Q: What does ML-r²SCAN+rVV10 give for amorphous Al–Si–O–N (36.8 at.% Al, 6.5 at.% Si, 33.4 at.% O and 23.2 at.% N) (remark: a learned potential made the glass)?
A: The formation energy is -2.4 eV per atom.